Estimated by a model fitted to DFT

{"formula": "α-quartz SiO2", "case": "interstitial F next to interstitial N", "xc": "ML-predicted HSE06", "binding energy for F_i(-1) + N_i(-1) → F_i–N_i(-2) [eV]": -0.5}
{"formula": "zinc-blende BAs", "case": "W occupying one B site paired with Ge substituting for B at nearest-neighbour distance", "xc": "ML-estimated HSE06", "binding energy of the +3 complex [eV]": -0.75}
{"formula": "wurtzite ZnO", "case": "vacant O site next to a Zn interstitial", "xc": "ML-estimated HSE06", "remark": "shallow levels aren't counted", "location of ε(+4/+2) above the valence band edge [eV]": 0.42}
{"formula": "wurtzite GaN", "case": "single Lu atom replacing Ga with one W atom in place of a host Ga atom as its nearest neighbour", "xc": "ML-estimated HSE06", "binding energy at E_F = the conduction band's bottom [eV]": 0.23}
{"formula": "C", "sg": "Fd-3m", "case": "N substituting for C directly beside Co occupying one C site", "xc": "ML-predicted HSE06", "binding energy, neutral complex from neutral partners [eV]": 3.8}
{"formula": "rhombohedral LaAlO3", "case": "N at an O site next to a Fe atom at an interstitial site", "xc": "estimated HSE06", "binding energy (positive if they attract) (N_O(0) + Fe_i(+3) → N_O–Fe_i(+3)) [eV]": 0.96}
{"formula": "hexagonal La2O3", "sg": "P-3m1", "case": "nearest-neighbour configuration of a single Cr interstitial and Sn occupying one La site", "xc": "ML-estimated HSE06", "binding energy with the Fermi level at the conduction band's bottom [eV]": 0.53}
{"formula": "4H-SiC", "sg": "P63mc", "case": "nearest-neighbor pair of Zn at a C site and B substituting for Si", "xc": "estimated HSE06", "energy gain upon B_Si(-1) + Zn_C(-1) → B_Si–Zn_C(-2) [eV]": 0.57}
{"formula": "GaP", "case": "+2 state of Ta_i, zinc-blende", "xc": "surrogate HSE06", "activation energy for migration [eV]": 1.86}
{"formula": "α-Al2O3", "case": "interstitial Cl atom adjacent to the Zn_Al substitutional defect", "xc": "ML-predicted HSE06", "complex binding energy, Zn_Al(+1) + Cl_i(+2) → Zn_Al–Cl_i(+3) [eV]": 0.18}
{"formula": "α-CaF2", "case": "Se_F substitution next to a Sr_Ca substitution", "xc": "ML-HSE06", "remark": "shallow levels aren't counted", "ε(+3/+2) referenced to the valence band edge [eV]": 1.72}
{"formula": "h-BN", "sg": "P63/mmc", "case": "Ga_B-V_N pair", "xc": "estimated HSE06", "remark": "shallow levels aren't counted", "+1/0 level relative to the VBM [eV]": 2.67}
{"formula": "silicon", "case": "Ti in interstitial configuration in the +2 charge state", "xc": "ML-estimated r2SCAN", "long-range migration barrier [eV]": 1.54}
{"formula": "2H-WS2", "sg": "P63/mmc", "case": "complex of Re on the W site and interstitial Cr", "xc": "estimated HSE06", "binding energy (positive if they attract) (Re_W(+1) + Cr_i(+1) → Re_W–Cr_i(+2)) [eV]": -0.19}
{"formula": "zinc-blende GaAs", "case": "C on the As site next to Na substituting for Ga", "xc": "surrogate HSE06", "binding energy in the neutral charge state [eV]": 0.5}
{"formula": "rutile SnO2", "case": "N_O-F_i complex", "xc": "estimated HSE06", "binding energy (positive if they attract) (between neutral defects) [eV]": 0.53}
{"formula": "hafnon, HfSiO4", "case": "Ga on Si's site next to Sc on Si's site", "xc": "ML-predicted HSE06", "binding energy for all-neutral constituents [eV]": 0.4}
{"formula": "monoclinic Ga2O3", "case": "complex of Lu on the Ga site and S at an O site", "xc": "estimated HSE06", "binding energy (attraction positive) for Lu_Ga(0) + S_O(+4) → Lu_Ga–S_O(+4) [eV]": -0.01}
{"formula": "wurtzite BeO", "sg": "P63mc", "case": "vacancy of Be next to interstitial N", "xc": "estimated HSE06", "remark": "shallow levels aren't counted", "transition level above valence band (0/-1) [eV]": 2.63}
{"formula": "HfO2", "case": "diffusing N interstitials, q = +3, polar orthorhombic", "xc": "surrogate HSE06", "diffusion barrier [eV]": 1.01}
{"formula": "m-ZrO2", "case": "Ta-on-Zr substitution with Li at a site normally held by Zr as its nearest neighbour", "xc": "surrogate HSE06", "remark": "shallow levels aren't counted", "0/-2 charge-state transition energy above the VBM [eV]": 1.51}
{"formula": "zinc-blende InP", "case": "Si at an In site paired with an extra, interstitial Mn atom", "xc": "ML-estimated HSE06", "binding energy for Si_In(+1) + Mn_i(0) → Si_In–Mn_i(+1) [eV]": 0.14}
{"formula": "diamond-cubic Ge", "case": "Ge vacancy next to a Cl atom at an interstitial site", "xc": "surrogate HSE06", "remark": "shallow levels aren't counted", "E(0/-1) − E_VBM [eV]": 0.2}
{"formula": "zinc-blende CdTe", "case": "nearest-neighbor pair of substitutional zirconium on the cadmium sublattice and bromine in place of one tellurium atom", "xc": "estimated HSE06", "association energy for Br_Te(+1) + Zr_Cd(0) → Br_Te–Zr_Cd(+1) [eV]": 0.39}